These calculated values have been blurred a little, so none is exact

m-zirconia, silicon atom occupying a zirconium lattice site complexed with a chlorine atom occupying an oxygen lattice site by approximate HSE06 (remark: Cl_O–Si_Zr(+5) can rearrange into a lower defect; Cl_O–Si_Zr(+5) may not be converged; the host may rearrange around Cl_O–Si_Zr(+5); the host may rearrange around Cl_O(+3)) => E$_b$ (positive means attraction) for (Cl$_{O}$-Si$_{Zr}$) (q = +5) from Cl$_{O}$ (q = +3) + Si$_{Zr}$ (q = +1) + h⁺ 1.48 eV
ordered Hf$_{0.5}$Zr$_{0.5}$O$_2$ [Pc, #7], oxygen-site vacancy complexed with a nitrogen atom occupying an oxygen lattice site, compositionally ordered alloy by approximate HSE06 (remark: the host may rearrange around N_O–v_O(+7); N_O–v_O(+7) may not be converged; the host may rearrange around N_O(+5); N_O(+5) may not be converged; a level of N_O–v_O may be missing) => E$_b$ (positive means attraction) for (N$_{O}$-V$_{O}$) (q = +7) from N$_{O}$ (q = +5) + V$_{O}$ (q = +2) -0.73 eV
HfO2 [Pca21], N on O's site next to Sr on Hf's site by approximate HSE06 => E$_b$ (positive means attraction) for (N$_{O}$-Sr$_{Hf}$) (q = 0) from N$_{O}$ (q = +2) + Sr$_{Hf}$ (q = -2) 1.35 eV
GaN (gallium nitride), beryllium at an interstitial site complexed with an aluminum atom occupying a gallium lattice site by approximate HSE06 => E$_b$ (positive means attraction) for (Al$_{Ga}$-Be$_{i}$) (q = +2) from Al$_{Ga}$ (q = 0) + Be$_{i}$ (q = +2) -0.01 eV
InGaZnO$_4$ (IGZO) [P2/m, #10], zinc on the gallium site complexed with a lithium atom occupying a zinc lattice site, compositionally ordered alloy by approximate HSE06 => E$_b$ (positive means attraction) for (Li$_{Zn}$-Zn$_{Ga}$) (q = +1) from Li$_{Zn}$ (q = +1) + Zn$_{Ga}$ (q = 0) 0.01 eV
beta-gallium oxide [C2/m, #12], gallium-site vacancy complexed with a zinc atom occupying a gallium lattice site by approximate HSE06 (remark: Zn_Ga–v_Ga(-3) may not be converged; Zn_Ga–v_Ga can rearrange into a lower defect; the host may rearrange around v_Ga(-2); v_Ga can rearrange into a lower defect) => E$_b$ (positive means attraction) for Fermi energy at mid-gap -0.27 eV